Machine-learning estimates for materials that may not exist (not simulated directly).

ML-r2SCAN+rVV10 predicts that Ga2SiS5 (space group Imm2) has a ΔH_f of -0.74 eV/atom.
ML-r2SCAN+rVV10 gives cubic Bi2 Ir1 P1 W2 (space group F-43m, no. 216) a K_0 of 154 GPa.
ML-r²SCAN predicts that GdZnSn (space group I41md) has an estimated band gap of 0.00 eV.
ML-r²SCAN predicts that amorphous Sb54Se39Te7 (remark: a learned potential made the glass) has a dielectric constant κ (static) of 37.2.
ML-r2SCAN+rVV10 predicts that rock-salt ThSe (100)/orthorhombic Cd2GeAs4 (001) (remark: this method failed a lab check) has a work of separation of 1.22 J/m².
ML-r2SCAN+rVV10 predicts that tetragonal ordered Si0.5Sn0.5Bi5Ir3 (space group P4mm, no. 99) has an unscreened plasma frequency of 2.41 eV.
ML-r²SCAN gives the (111) cubic Al3 Ba1 Fe1 surface (space group Pm-3m, no. 221) a surface energy per unit area of 1.10 J/m².
ML-r2SCAN+rVV10 with HSE06 band edges gives TiSi2 (010) [Fddd] on tetragonal TlInSe2 (110) (remark: this method failed a lab check) an n-type SBH of 0.06 eV.
ML-r2SCAN+rVV10 predicts that rhombohedral Li1 O3 V1 (space group R3c, no. 161) has a ΔH_f of -2.54 eV/atom.
ML-r²SCAN predicts that Ba as a dilute alloying solute in cubic Ir (space group Fm-3m, no. 225) has a solution enthalpy referenced to the pure solute element of 5.51 eV.
ML-r2SCAN+rVV10 predicts that orthorhombic Rb2S5 (001)/thortveitite-type In2Si2O7 (010) (remark: this method failed a lab check) has a work of separation of 0.77 J/m².
ML-r2SCAN+rVV10 predicts that the Os (10-10)–single-layer GeSe interface has an unrelaxed interfacial cleavage energy of 3.71 J/m².
ML-r2SCAN+rVV10 with HSE06 band edges gives Fm-3m SrS(100) on Pca21 ZrO2(110) a VBO (SrS relative to ZrO2) of 1.65 eV.
ML-r²SCAN predicts that monoclinic Mg2 Sr3 Zn2 (space group C2/m, no. 12) has an unscreened plasma frequency of 3.59 eV.
ML-r2SCAN+rVV10 predicts that orthorhombic Au1 Ba1 Te3 Y1 (space group Cmcm, no. 63) has an estimated band gap of 0.87 eV.
ML-r²SCAN gives the (001) tetragonal Al4 Dy1 Ga5 Mg1 Si1 surface (space group P4/mmm, no. 123) a surface energy per unit area of 0.71 J/m².
ML-r²SCAN gives monoclinic F1 Mo1 O4 Zn1 (space group P21/c, no. 14) a conduction-band effective mass of 9.5 m0.
ML-r2SCAN with HSE06's shift predicts that amorphous Al48Hf38Ba14 oxide (remark: a learned potential made the glass; this method failed a lab check) has an estimated band gap energy by the Tauc method of 5.74 eV.
ML-r2SCAN+rVV10 gives cubic Ir (110)/rhombohedral LiPb (11-20) (remark: this method failed a lab check) a work of separation of 3.23 J/m².
ML-r2SCAN+rVV10 with HSE06 band edges gives orthorhombic AlO2H (100) with a trigonal Pr2O3 (0001) overlayer (remark: 4f levels left out) a VBO (Pr2O3 relative to AlO2H) of 1.02 eV.
ML-r2SCAN+rVV10 gives monoclinic Cl7 In3 Th1 (space group Cm, no. 8) a conduction-band effective mass of 4.2 m0.
ML-r²SCAN predicts that amorphous W-B-Ti alloy (37 at.% B and 13 at.% Ti, balance W) (remark: a learned potential made the glass; the modulus is about 15% above a fully relaxed glass's) has a Young's modulus of 288 GPa.
ML-r²SCAN gives the (111) monoclinic La1 Sb3 Se2 surface (space group C2/m, no. 12) a surface energy per unit area of 0.27 J/m².
ML-r2SCAN with HSE06's shift predicts that a-S-Ag-Te-Ge (28 at.% Ag, 14 at.% Te and 10 at.% Ge, balance S) (remark: a learned potential made the glass; this method failed a lab check) has an estimated band gap energy by the Tauc method of 1.06 eV.